Properties predicted by machine learning

We ran ML-r²SCAN with HSE06 band edges on TiNi deposited on BeTe (001) (remark: this method failed a lab check) and found that its p-type barrier height is 0.71 eV.

We ran ML-r²SCAN with HSE06 band edges on Au2Bi deposited on AlAs (001) (remark: this method failed a lab check) and found that its p-type barrier height is 0.99 eV.

We ran ML-r²SCAN with HSE06 band edges on CaSi2 on GaN(0001) (remark: this method failed a lab check) and found that its p-type barrier height is 2.78 eV.

When AuCu3 deposited on 4H-SiC (000-1) is calculated with ML-r²SCAN with HSE06 band edges (remark: this method failed a lab check), the p-type barrier height is 1.75 eV.

We ran ML-r²SCAN with HSE06 band edges on La2Ni3 on diamond(110) (remark: this method failed a lab check) and found that its p-type barrier height is 1.21 eV.

When BaSi6 on CdS(10-10) is calculated with ML-r²SCAN with HSE06 band edges (remark: this method failed a lab check), the p-type barrier height is 2.32 eV.

We ran ML-r²SCAN with HSE06 band edges on YPt3 deposited on AlGaN2 (000-1) (remark: this method failed a lab check) and found that its p-type barrier height is 1.96 eV.

When ZrIr3 on GaN(10-10) is calculated with ML-r²SCAN with HSE06 band edges (remark: this method failed a lab check), the p-type barrier height is 1.97 eV.

When Nb3Ga2 on SiGe(001) is calculated with ML-r²SCAN with HSE06 band edges (remark: this method failed a lab check), the p-type barrier height is 0.47 eV.

We ran ML-r²SCAN with HSE06 band edges on PtIn2 on GaAs(001) (remark: this method failed a lab check) and found that its p-type barrier height is 0.47 eV.

When CaGe2 deposited on ZnO (000-1) is calculated with ML-r²SCAN with HSE06 band edges (remark: this method failed a lab check), the p-type barrier height is 2.42 eV.

When Rh2Si deposited on AlN (0001) is calculated with ML-r²SCAN with HSE06 band edges (remark: this method failed a lab check), the p-type barrier height is 2.89 eV.

When Pd3Sn deposited on GaAs (110) is calculated with ML-r²SCAN with HSE06 band edges (remark: this method failed a lab check), the p-type barrier height is 0.54 eV.

We ran ML-r²SCAN with HSE06 band edges on V3Rh deposited on Si (110), with C segregation (remark: this method failed a lab check) and found that its p-type barrier height is 0.54 eV.

When PdCu3 deposited on O-terminated diamond (001) is calculated with ML-r²SCAN with HSE06 band edges (remark: this method failed a lab check), the p-type barrier height is 2.12 eV.

When YGa6 deposited on 4H-SiC (000-1) is calculated with ML-r²SCAN with HSE06 band edges (remark: this method failed a lab check), the p-type barrier height is 0.87 eV.